{"formula": "SrZr₀.₅Sn₀.₅O₃/Ba₀.₅Pb₀.₅SnO₃ interface, (001) orientation, at the in-plane lattice constant of SrTiO₃", "xc": "an ML model of a dielectric-dependent hybrid + SOC", "remark": "this method failed a lab check", "valence band lineup (first layer measured from the second layer) [eV]": -0.78}
{"formula": "β-Ga₂O₃/β-AlGaO₃ interface, (010) orientation, at the in-plane lattice constant of β-Al₁.₂₅Ga₀.₇₅O₃", "xc": "an ML model of a dielectric-dependent hybrid + SOC", "remark": "this method failed a lab check", "valence band lineup (first layer measured from the second layer) [eV]": 0.02}
{"formula": "β-Al1.5In0.25Ga0.25O3/β-Al0.75Ga1.25O3 on β-Al0.75Ga1.25O3(010)", "xc": "an ML model of a dielectric-dependent hybrid + SOC", "remark": "this method failed a lab check", "valence band lineup (first layer measured from the second layer) [eV]": -0.22}
{"formula": "CaSnO₃/La₀.₅Y₀.₅ScO₃ interface, (001) orientation, at the in-plane lattice constant of KTaO₃", "xc": "an ML model of a dielectric-dependent hybrid + SOC", "remark": "this method failed a lab check", "valence band lineup (first layer measured from the second layer) [eV]": -0.88}
{"formula": "BaZr0.5Ti0.5O3/K0.5Na0.5Nb0.5Sb0.5O3 on PbZrO3(001)", "xc": "an ML model of a dielectric-dependent hybrid + SOC", "remark": "this method failed a lab check", "valence band lineup (first layer measured from the second layer) [eV]": 0.17}
{"formula": "CaSnO3/BaZrO3 on La0.5Y0.5Sc0.5Lu0.5O3(001)", "xc": "an ML model of a dielectric-dependent hybrid + SOC", "remark": "this method failed a lab check", "valence band lineup (first layer measured from the second layer) [eV]": -0.31}
{"formula": "β-Al₀.₂₅In₀.₅Ga₁.₂₅O₃/β-Al₁.₅Ga₀.₅O₃ interface, (010) orientation, at the in-plane lattice constant of β-Al₀.₅In₀.₂₅Ga₁.₂₅O₃", "xc": "an ML model of a dielectric-dependent hybrid + SOC", "remark": "this method failed a lab check", "valence band lineup (first layer measured from the second layer) [eV]": 0.29}
{"formula": "BiGaO₃/AgSbO₃ interface, (001) orientation, at the in-plane lattice constant of SrTiO₃", "xc": "an ML model of a dielectric-dependent hybrid + SOC", "remark": "this method failed a lab check", "valence band lineup (first layer measured from the second layer) [eV]": 0.22}
{"formula": "Ba₀.₅Pb₀.₅Hf₀.₂₅Sn₀.₇₅O₃/K₀.₅Ag₀.₅NbO₃ interface, (001) orientation, at the in-plane lattice constant of Sr₀.₅Pb₀.₅Sn₀.₇₅Ti₀.₂₅O₃", "xc": "an ML model of a dielectric-dependent hybrid + SOC", "remark": "this method failed a lab check", "valence band lineup (first layer measured from the second layer) [eV]": -0.16}
{"formula": "PbHfO₃/Sr₀.₅Pb₀.₅TiO₃ interface, (001) orientation, at the in-plane lattice constant of LSAT", "xc": "an ML model of a dielectric-dependent hybrid + SOC", "remark": "this method failed a lab check", "valence band lineup (first layer measured from the second layer) [eV]": -0.23}
{"formula": "LaAlO3/Ba0.5Pb0.5TiO3 on LaAl0.5Ga0.5O3(001)", "xc": "an ML model of a dielectric-dependent hybrid + SOC", "remark": "this method failed a lab check", "valence band lineup (first layer measured from the second layer) [eV]": -1.18}
{"formula": "KTaO₃/Ba₀.₅Pb₀.₅Hf₀.₂₅Ti₀.₇₅O₃ interface, (001) orientation, at the in-plane lattice constant of K₀.₅Ag₀.₅TaO₃", "xc": "an ML model of a dielectric-dependent hybrid + SOC", "remark": "this method failed a lab check", "valence band lineup (first layer measured from the second layer) [eV]": -0.83}
{"formula": "β-Al1.25Ga0.75O3/β-Al1.5In0.5O3 on β-Ga2O3(001)", "xc": "an ML model of a dielectric-dependent hybrid + SOC", "remark": "this method failed a lab check", "valence band lineup (first layer measured from the second layer) [eV]": 0.05}
{"formula": "SrGeO₃/NaSbO₃ interface, (001) orientation, at the in-plane lattice constant of NdScO₃", "xc": "an ML model of a dielectric-dependent hybrid + SOC", "remark": "this method failed a lab check", "valence band lineup (first layer measured from the second layer) [eV]": 0.77}
{"formula": "β-Al₁.₅In₀.₅O₃/β-Al₀.₇₅Ga₁.₂₅O₃ interface, (010) orientation, at the in-plane lattice constant of β-Ga₂O₃", "xc": "an ML model of a dielectric-dependent hybrid + SOC", "remark": "this method failed a lab check", "valence band lineup (first layer measured from the second layer) [eV]": -0.27}
{"formula": "β-AlGaO₃/β-In₀.₂₅Ga₁.₇₅O₃ interface, (2̄01) orientation, at the in-plane lattice constant of β-Al₀.₅Ga₁.₅O₃", "xc": "an ML model of a dielectric-dependent hybrid + SOC", "remark": "this method failed a lab check", "valence band lineup (first layer measured from the second layer) [eV]": -0.36}